A fitted model's guesses for known or invented materials

With ML-r²SCAN+rVV10, we obtain for a-As0.23Te0.58Se0.19 (remark: a learned potential made the glass) an energy of formation from the elements of 0.09 eV/atom.
Calculations on amorphous Si84B16 oxynitride with 49% N with ML-r²SCAN+rVV10 (remark: a learned potential made the glass) yield an energy of formation from the elements of -1.87 eV/atom.
With ML-r²SCAN+rVV10, we obtain for a-Hf0.37Zn0.32Ge0.31O1.68 (remark: a learned potential made the glass) an energy of formation from the elements of -2.51 eV/atom.
Calculations on a-Co0.35Si0.15B0.12H0.38 (2.376 g/cc) with ML-r²SCAN+rVV10 (remark: a learned potential made the glass) yield an energy of formation from the elements of 0.13 eV/atom.
Calculations on a-Ta0.51Bi0.49O2.01 with ML-r²SCAN+rVV10 (remark: a learned potential made the glass) yield an energy of formation from the elements of -2.36 eV/atom.
Calculations on a-Mg0.43Sn0.26In0.26Zr0.05O1.44 with ML-r²SCAN+rVV10 (remark: a learned potential made the glass) yield an energy of formation from the elements of -2.28 eV/atom.
Calculations on a-Ge0.31P0.18Te0.16Se0.35 with ML-r²SCAN+rVV10 (remark: a learned potential made the glass) yield an energy of formation from the elements of -0.02 eV/atom.
Calculations on non-crystalline barium boron zinc oxide (B/(Ba+B+Zn) = 0.28, Zn/(Ba+B+Zn) = 0.06) with ML-r²SCAN+rVV10 (remark: a learned potential made the glass) yield an energy of formation from the elements of -2.89 eV/atom.
Calculations on a-Ti0.38Zr0.24N0.38 with ML-r²SCAN (remark: a learned potential made the glass) yield an energy of formation from the elements of -1.28 eV/atom.
With ML-r²SCAN+rVV10, we obtain for amorphous Si70Ti24B6 oxynitride with 62% N (remark: a learned potential made the glass) an energy of formation from the elements of -1.80 eV/atom.
Calculations on amorphous silicon bismuth boron aluminum oxynitride (Bi/(Si+Bi+B+Al) = 0.2, B/(Si+Bi+B+Al) = 0.18, Al/(Si+Bi+B+Al) = 0.03, N/(N+O) = 0.3) with ML-r²SCAN+rVV10 (remark: a learned potential made the glass) yield an energy of formation from the elements of -2.06 eV/atom.
With ML-r²SCAN+rVV10, we obtain for amorphous Sb21Ge12Si28Te39 (remark: a learned potential made the glass) an energy of formation from the elements of 0.08 eV/atom.
With ML-r²SCAN+rVV10, we obtain for amorphous In33Mg28Zn24Ga15 oxide (remark: a learned potential made the glass) an energy of formation from the elements of -2.03 eV/atom.
Calculations on amorphous Ni77P18Fe5 with ML-r²SCAN (remark: a learned potential made the glass) yield an energy of formation from the elements of -0.21 eV/atom.
With ML-r²SCAN+rVV10, we obtain for a-Ta0.42Hf0.35Al0.23O2.095 (remark: a learned potential made the glass) an energy of formation from the elements of -3.30 eV/atom.
With ML-r²SCAN+rVV10, we obtain for a-Zr0.06Te0.07Se0.87 (remark: a learned potential made the glass) an energy of formation from the elements of -0.03 eV/atom.
With ML-r²SCAN+rVV10, we obtain for amorphous B94Hf6 oxide (remark: a learned potential made the glass) an energy of formation from the elements of -2.65 eV/atom.
Calculations on a-Sc0.72P0.2Ti0.08O1.74 with ML-r²SCAN+rVV10 (remark: a learned potential made the glass) yield an energy of formation from the elements of -3.48 eV/atom.
With ML-r²SCAN+rVV10, we obtain for a-Ta0.18Si0.1B0.36C0.36 (3.049 g/cc) (remark: a learned potential made the glass) an energy of formation from the elements of 0.20 eV/atom.
With ML-r²SCAN+rVV10, we obtain for amorphous Zr49Sc27Si14Hf10 oxynitride with 31% N (remark: a learned potential made the glass) an energy of formation from the elements of -2.96 eV/atom.
With ML-r²SCAN+rVV10, we obtain for a-In0.09Si0.08Te0.33Se0.5 (remark: a learned potential made the glass) an energy of formation from the elements of -0.16 eV/atom.
With ML-r²SCAN+rVV10, we obtain for amorphous Al91Ti9 oxide (remark: a learned potential made the glass) an energy of formation from the elements of -3.23 eV/atom.
Calculations on a-Ta0.53Ga0.31Hf0.16O2.11 with ML-r²SCAN+rVV10 (remark: a learned potential made the glass) yield an energy of formation from the elements of -2.87 eV/atom.
Calculations on amorphous silicon titanium boron oxynitride (Ti/(Si+Ti+B) = 0.16, B/(Si+Ti+B) = 0.09, N/(N+O) = 0.44) with ML-r²SCAN+rVV10 (remark: a learned potential made the glass) yield an energy of formation from the elements of -2.06 eV/atom.
With ML-r²SCAN, we obtain for Ir0.35Ni0.26Si0.1P0.29 metallic glass (remark: a learned potential made the glass) an energy of formation from the elements of -0.37 eV/atom.
Calculations on amorphous Ca57Fe22Al16B5 with ML-r²SCAN (remark: a learned potential made the glass) yield an energy of formation from the elements of 0.05 eV/atom.
With ML-r²SCAN+rVV10, we obtain for amorphous La51Hf45Zr4 oxide (remark: a learned potential made the glass) an energy of formation from the elements of -3.76 eV/atom.
Calculations on amorphous tellurium calcium oxynitride (Ca/(Te+Ca) = 0.35, N/(N+O) = 0.19) with ML-r²SCAN+rVV10 (remark: a learned potential made the glass) yield an energy of formation from the elements of -1.57 eV/atom.
Calculations on a-Ge0.07Sb0.15Se0.09S0.69 with ML-r²SCAN+rVV10 (remark: a learned potential made the glass) yield an energy of formation from the elements of -0.06 eV/atom.
With ML-r²SCAN+rVV10, we obtain for a-Ge0.33Te0.38S0.29 (remark: a learned potential made the glass) an energy of formation from the elements of -0.09 eV/atom.
With ML-r²SCAN, we obtain for Co0.54La0.13B0.33 metallic glass (remark: a learned potential made the glass) an energy of formation from the elements of -0.08 eV/atom.
Calculations on amorphous Ga61Si33Ge6 oxide with ML-r²SCAN+rVV10 (remark: a learned potential made the glass) yield an energy of formation from the elements of -2.29 eV/atom.